Approximate values: calculated results with some random noise added.

Going by approximate r²SCAN with HSE06 band edges, the p-type SBH for the interface between Dy and CdTe(110) (remark: this method failed a lab check: a barrier's change between two contacts on one III–V crystal; this method failed a lab check: a barrier's change between two nitrides or other such compounds on Si or Ge; 4f levels left out) should be 1.2 eV.
When CrP2 on Si(110) (remark: this method failed its lab check) is treated with approximate r²SCAN with HSE06 band edges, the p-type SBH is 0.86 eV.
Approximate r²SCAN with HSE06 band edges | TiIr3 on 6H-SiC(000-1) (remark: this method failed its lab check) | p-type SBH | about 1.4 eV
The value we adopt for the approximate r²SCAN with HSE06 band edges p-type SBH of the interface between IrO₂ and CdS(0001) (remark: this method failed a lab check: a barrier's change between two contacts on one III–V crystal; this method failed a lab check: a barrier's change between two nitrides or other such compounds on Si or Ge) is 1.57 eV.
For a system consisting of HfPt3 on InGaAs2(001) (remark: this method failed its lab check), the approximate r²SCAN with HSE06 band edges p-type SBH is about 0.77 eV.
The approximate r²SCAN+rVV10 with HSE06 band edges number for the p-type SBH of Pnnm CuSe2(101) on Fm-3m GeTe(100) (remark: this method failed a lab check: a barrier's change between two metals on one substrate) is -0.06 eV.
The valence-edge offset (hole barrier) for Ge with an a-AlTaO₄ overlayer (remark: a learned potential made the glass; this method failed its lab check), according to approximate r²SCAN with hybrid band edges, is about 3.2 eV.
In approximate r²SCAN with hybrid band edges, the valence-edge offset (hole barrier) associated with GaN with an a-Mg₀.₇P₀.₃O₁.₄₅ overlayer (remark: a learned potential made the glass) is 1.5 eV.
Applied to HgIn(112̄0) deposited on SrCuAs(101̄0) (remark: this method failed a lab check: a barrier's change between two metals on one substrate), approximate r²SCAN+rVV10 with HSE06 band edges gives the p-type SBH as 0.29 eV.
The p-type SBH for the interface between W and InP(100) (remark: this method failed a lab check: a barrier's change between two contacts on one III–V crystal; this method failed a lab check: a barrier's change between two nitrides or other such compounds on Si or Ge), according to approximate r²SCAN with HSE06 band edges, is 1.09 eV.
Density functional theory with approximate r²SCAN with HSE06 band edges puts the p-type SBH for the interface between ZrB₂ and Si(100) (remark: this method failed its lab check) at 0.8 eV.
The approximate r²SCAN with HSE06 band edges data give the p-type SBH for the interface between Ni₃Sn₄ and Si(111) (remark: this method failed its lab check) as about 0.64 eV.
